ML-r2SCAN gives aluminum nitride (0001) contacted by ZrMo<sub>2</sub> an interface energy per unit area of 1.77 J m⁻².

ML-r²SCAN with HSE06 band edges predicts that diamond(110) contacted by ZrZn<sub>2</sub> (remark: this method failed a lab check) has a barrier height Φ<sub>Bn</sub> of 4.23 eV.

ML-r2SCAN predicts that ReY<sub>3</sub>O<sub>8</sub> (100) (P2<sub>1</sub>/c) has a VBM depth below vacuum of 6.01 eV.

ML-r²SCAN+rVV10 predicts that monolayer SnS2 on Cd(0001) has an unrelaxed interfacial cleavage energy of 0.55 J m⁻².

ML-r2SCAN gives β-Ga<sub>2</sub>O<sub>3</sub>(100) contacted by YRh<sub>5</sub> an interface energy per unit area of -0.57 J m⁻².

ML-r²SCAN+U+rVV10 predicts that Re<sub>2</sub>Ni<sub>2</sub>PbTeO<sub>14</sub> (P3) has a modulus of rigidity (G) of 32.1 GPa.

ML-r²SCAN with HSE06 band edges predicts that Nb4N5 on α-Ga2O3(0001) (remark: this method failed a lab check) has a barrier height Φ<sub>Bn</sub> of 0.66 eV.

ML-r²SCAN+rVV10 predicts that Rb<sub>2</sub>As<sub>4</sub>Se<sub>7</sub> (Cmc2<sub>1</sub>) has an effective mass of a hole (m*<sub>h</sub>) of 1.44 m_e.

ML-r²SCAN+rVV10 gives hafnium diselenide monolayer supported on chromium(110) an unrelaxed interfacial cleavage energy of 1.88 J m⁻².

ML-r2SCAN predicts that a dilute Ba solute in Pt (Fm-3m) has a solution energy relative to the elemental solute of 1.43 eV.

ML-HSE06 with spin–orbit coupling gives the Al<sub>x</sub>Ga<sub>1−x</sub>As (x = 0.1875)–In<sub>x</sub>Ga<sub>1−x</sub>P (x = 0.3125) heterointerface, (110) orientation, at the in-plane lattice constant of Ge (remark: this method failed a lab check) a conduction band discontinuity ΔE<sub>c</sub> (positive if higher in the second layer) of 0.08 eV.

ML-r2SCAN gives Bi2Dy6Ru (P-62m, no. 189) a modulus of rigidity (G) of 31.6 GPa.

ML-r2SCAN gives Ga<sub>8</sub>Li (301) (I4/mmm) a workfunction of 4.06 eV.

ML-r²SCAN with HSE06's shift gives a-Te-Sb-Ga (34 at.% Sb and 10 at.% Ga, balance Te) (remark: a learned potential made the glass; this method failed a lab check) a predicted Tauc optical gap of 0.71 eV.

ML-HSE06 with spin–orbit coupling predicts that the ZnS<sub>0.1875</sub>Se<sub>0.4375</sub>Te<sub>0.375</sub>–Al<sub>0.75</sub>Ga<sub>0.25</sub>As<sub>0.4375</sub>Sb<sub>0.5625</sub> heterointerface, (001) orientation, at the in-plane lattice constant of InSb (remark: this method failed a lab check) has a valence band discontinuity ΔE<sub>v</sub> (positive if higher in the first layer) of -0.40 eV.

ML-r²SCAN on a learned potential's paths gives Ag migration by the vacancy mechanism in Ag2FeSnS4 (I-42m) (charge: 1, path: the easiest) an E<sub>m</sub> of 0.48 eV.

ML-r²SCAN with HSE06's shift gives amorphous tantalum titanium calcium germanium oxide (Ta<sub>0.38</sub>Ti<sub>0.29</sub>Ca<sub>0.26</sub>Ge<sub>0.07</sub>O<sub>1.93</sub>) (remark: a learned potential made the glass; this method failed a lab check) a predicted Tauc optical gap of 4.46 eV.

ML-r2SCAN predicts that Mn4B3N (P-6m2) has a B<sub>0</sub> of 256 GPa.

ML-HSE06 predicts that WMo<sub>3</sub>Ca<sub>4</sub>O<sub>16</sub> (R-3) has a predicted band-gap energy of 4.89 eV.

ML-PBEsol predicts that GaNb<sub>9</sub>Dy<sub>4</sub>Ba<sub>3</sub>S<sub>20</sub> (Cmcm) (remark: 4f levels left out) has a predicted band-gap energy of 0.30 eV.

ML-r2SCAN predicts that Sn<sub>2</sub>Zn<sub>2</sub>SbP<sub>3</sub> (C2) has an optical dielectric constant of 12.5.

ML-r²SCAN+rVV10 gives Ge<sub>2</sub>Bi<sub>2</sub>SbTe<sub>4</sub> (F222) a B<sub>0</sub> of 36.2 GPa.

ML-r2SCAN gives a neutral oxygen-site vacancy in Sr8Dy3RuO16 (I-4, No. 82) (oxygen-rich environment) a formation energy E<sub>f</sub> of 2.11 eV.

ML-r2SCAN predicts that amorphous Ta48Si31Al21 oxide (remark: a learned potential made the glass) has a static dielectric constant of 9.3.

ML-PBEsol predicts that Fe3Co3B2Sn (P42/mcm) has a modulus of rigidity (G) of 87 GPa.

ML-r²SCAN+rVV10 gives 2L-MnS<sub>2</sub> (remark: this method failed a lab check) a work of adhesion (W<sub>ad</sub>) of 0.301 J m⁻².

ML-r²SCAN+rVV10 gives SmCsGeS<sub>4</sub> (100) (Pbcn) (remark: 4f levels left out) a VBM depth below vacuum of 4.64 eV.

ML-RPBE predicts that the (112) surface of Ti2TaBi (P42/mmc) has a RPBE ΔE<sub>ads</sub>(*N) of -2.85 eV.

ML-r2SCAN predicts that Ti<sub>8</sub>Cu<sub>3</sub>S<sub>16</sub> (C2/m) has a Drude plasma energy ħΩ_p of 2.00 eV.

ML-r²SCAN+rVV10 with HSE06 band edges predicts that tetragonal germanium dioxide (100) on top of Ga<sub>2</sub>AsP(100) [zincblende (110)] has a valence band discontinuity ΔE<sub>v</sub> (positive if higher in the film) of -3.24 eV.

ML-r2SCAN gives a neutral O vacancy defect in V<sub>6</sub>Fe<sub>4</sub>MgLiO<sub>16</sub> (R3m) (O-rich) a formation energy E<sub>f</sub> of 4.97 eV.

ML-HSEsol predicts that Sb6O13 (P21/m) has a total (electronic + ionic) dielectric constant of 16.1.